Approximate values from a learned model for materials that may not exist

With ML-DFT (r2SCAN), we obtain for a-Al2O3-GeO2-SrO (molar ratio 24.2:38.5:37.3) (remark: a learned potential made the glass) an energy of formation per atom of -2.86 eV per atom. With ML-DFT (r2SCAN), we obtain for an isolated Se impurity in iridium (#225) a heat of solution with respect to the pure elemental solute of 2.83 eV. With ML-DFT (r2SCAN), we obtain for the (001) facet of K8ZnO6 (#2) a γ_surf of 0.29 J m⁻². With ML-hybrid DFT (HSE06), we obtain for the (11-1) surface of Cd4NiO5 (C2/m) (from the bulk band edges) an ionization potential (IP) of 5.57 eV. Calculations on TaTl3Si4Se4O12 (#43) with ML-DFT (r2SCAN) yield an incompressibility of 33.1 GPa. With ML-r2SCAN+rVV10, we obtain for double-layer GeBi2Se4 (remark: this method failed a lab check) a work of separation W_sep of 0.302 J m⁻². Calculations on the (112) facet of NaCd4O4 (#87) with ML-DFT (PBEsol) yield a work function of 3.30 eV. With ML-r2SCAN+rVV10, we obtain for F-43m AlP(110) with a Cmcm SrSn(010) overlayer (remark: this method failed a lab check) a W_sep of 0.80 J m⁻². Calculations on In0.4375Ga0.5625As0.6875P0.3125/Al0.3125Ga0.6875As on GaAs(001) with ML-HSE06 + SOC (remark: this method failed a lab check) yield a valence-band offset (In0.4375Ga0.5625As0.6875P0.3125 minus Al0.3125Ga0.6875As) of 0.16 eV. With ML-DFT (r2SCAN), we obtain for a V_{S}^× center in Ni2GeS4 (#227) (under sulfur-rich conditions) an energy of formation of 1.83 eV. Calculations on the (001) facet of calcium gallate (#62) with ML-DFT (r2SCAN) yield an ionization potential (IP) of 4.98 eV. With ML-hybrid DFT (HSE06), we obtain for Sr3ScAsO7 (I4mm) an estimated band gap Eg of 3.62 eV. Calculations on HfRh3 on Si(110) with ML-DFT (r2SCAN) yield an interfacial energy σ of -1.09 J m⁻². Calculations on Sr2SnSiAs4 (I-4) with ML-r2SCAN+rVV10 yield a κL (avg., isotopically pure, 300 K, r2SCAN-BTE) of 0.67 W/(m·K). Calculations on W4Cr (#166) with ML-hybrid DFT (HSE06) yield an estimated band gap Eg of 0.00 eV. With ML-r2SCAN+rVV10, we obtain for F-43m HoAuSn(110) with an I-42d AgInSe2(110) overlayer (remark: this method failed a lab check) a W_sep of 1.64 J m⁻². With ML-r2SCAN+rVV10, we obtain for Pnma YCuS2(100) with an I4/mmm In(110) overlayer (remark: this method failed a lab check) a W_sep of 0.52 J m⁻². Calculations on BaLa2Al2As4 (P-1) with ML-DFT (r2SCAN) yield an estimated band gap Eg of 0.06 eV. With ML-r2SCAN+rVV10, we obtain for Cu2VS4 (P-42m) an estimated band gap Eg of 0.00 eV. Calculations on a-Se-Te-Sb-Ga (14 at.% Te, 13 at.% Sb and 13 at.% Ga, balance Se) with ML-hybrid DFT (HSE06) (remark: a learned potential made the glass) yield an estimated band gap excluding tail states of 1.52 eV. With ML-r2SCAN+rVV10 with HSE06 band edges, we obtain for Fm-3m LaTe(100) on a Fddd Ag2SeO4(111) substrate (remark: this method failed a lab check) an Ec − EF at the interface of -0.13 eV. Calculations on Ga3Ni2 (#123) with ML-r2SCAN, quasi-harmonic to first order yield a r2SCAN-calculated average linear thermal expansivity at room temperature of 15.0 10⁻⁶/K. Calculations on the Ir3La–a-HfO2 interface with ML-DFT (r2SCAN) (remark: a learned potential made the glass; this method failed a lab check) yield an effective gate work function φm,eff of 3.74 eV. Calculations on LiCaCuGeSe4 (#82) with ML-DFT (r2SCAN) yield an electronic dielectric constant of 6.95. Calculations on the (010) facet of Ca4Ga5As (#38) with ML-DFT (r2SCAN) yield a work function of 3.18 eV. With ML-DFT (r2SCAN), we obtain for the (201) surface of NbMoO2 (Pm) a γ_surf of 1.35 J m⁻². Calculations on tellurium vacancy (V_{Te}) diffusion in BaCa7Tl14Te17 (#166) (ion charge: -2, path: the easiest) with ML-r2SCAN+rVV10 on a learned potential's paths yield a migration barrier of 1.47 eV. Calculations on a Cs_{Cu} center in Cs2RbCuWSeS4 (#11) with ML-hybrid DFT (HSE06) (remark: further charges may be stable) yield an ε(+/0) − Ev of 0.45 eV. Calculations on Zr4Hf2Ga3N3 (C2/c) with ML-DFT (r2SCAN) yield a bare plasma frequency ωpl of 3.20 eV. Calculations on the (01-1) facet of Sc3Al28InP32 (#2) with an ML model of the study of adsorption in HSE06+D4 (starting from r2SCAN+rVV10's structures) yield a H* adsorption energy ΔE_ads (hybrid DFT, HSE06+D4) of 0.02 eV. With ML-r2SCAN with HSE06's shift, we obtain for a-GeS9 (remark: a learned potential made the glass; this method failed a lab check) an estimated Eg (Tauc) of 2.46 eV. Calculations on the (0001) facet of RbAl2Hf2N5 (#164) with ML-r2SCAN+rVV10 yield a γ_surf of 0.72 J m⁻².